Provenance: each value below was estimated by a machine-learned model emulating the named method, and none was calculated or measured. Some random noise has been added.

With ML-DFT-r2SCAN, the solute segregation energy (energy with the dopant at its preferred interface site less that with it in the semiconductor) for manganese at an interstitial site at the interface between Ti and Si (110) (remark: an idealized interface) is -3.1 eV.
Within ML-DFT-r2SCAN, the segregation energy (dopant energy at the best interface site minus that inside the semiconductor) for one selenium atom in place of a host Si atom at the interface that Si (111) forms with ZrCu5 (relaxed from COD 1524372) (remark: an idealized interface) comes to -2.24 eV.
Based on ML-DFT-r2SCAN, the energy of segregation (dopant at the optimal interface site minus dopant in the semiconductor) for a single palladium interstitial in the interfacial region of a-Sc0.9Si0.1O1.55/Ge (001) (remark: an idealized interface; a learned potential made the glass) is estimated at about -0.51 eV.
Question: For the ErSi/Ge (001) interface with the Zn_Ge substitutional defect (remark: an idealized interface), what is the interface segregation energy in ML-DFT-r2SCAN? Answer: -1.18 eV.
In ML-DFT-r2SCAN, the minimum segregation energy (interface minus semiconductor interior, at the most favourable site) associated with the Pt3Si/Ge (111) interface with substitutional beryllium on the Ge site (remark: an idealized interface) is about -1.17 eV.
The value we adopt for the ML-DFT-r2SCAN segregation energy (negative when the best interface site is more stable than a site inside the semiconductor) of interstitial palladium where IrO2 meets Si (110) (remark: an idealized interface) is -1.13 eV.
According to ML-DFT-r2SCAN, the segregation energy (dopant energy at the best interface site minus that inside the semiconductor) for substitutional magnesium in the interfacial region of a-ErLaO3/Si (001) (remark: an idealized interface; a learned potential made the glass) equals -1.00 eV.
In ML-DFT-r2SCAN, the segregation energy per dopant atom associated with gallium at a site normally held by Si located at the Si (001)/ScRu boundary (remark: an idealized interface) is -0.7 eV.
In the case of the ruthenium interstitial at the boundary between Si (111) and a film of Ta5Si3 (relaxed from COD 1528331) (remark: an idealized interface), the interface segregation energy (referenced to the dopant inside the semiconductor, negative if the best interface site attracts it) from ML-DFT-r2SCAN is -2.3 eV.
The segregation energy (final minus initial energy as the dopant leaves the semiconductor interior for the best interface site) that ML-DFT-r2SCAN assigns to Au2Ga (relaxed from COD 1510410) on Si (001) with carbon on a host lattice site at the interface (remark: an idealized interface) is -0.3 eV.
Note that the ML-DFT-r2SCAN minimum segregation energy (interface minus semiconductor interior, at the most favourable site) for a substitutional antimony atom at the plane of contact between PtSn4 and SiGe (110) (remark: an idealized interface) is -1.5 eV.
The ML-DFT-r2SCAN value of the interface segregation energy for the lithium interstitial at the interface of HfIr3 on Si (111) (remark: an idealized interface) is -1.1 eV.
The ML-DFT-r2SCAN data give the dopant segregation energy (best interface site relative to the semiconductor interior, negative if the interface is preferred) for the a-Ti0.6Zn0.4O1.6/SiGe (001) heterointerface hosting an interstitial fluorine atom (remark: an idealized interface; a learned potential made the glass) as about -1.39 eV.
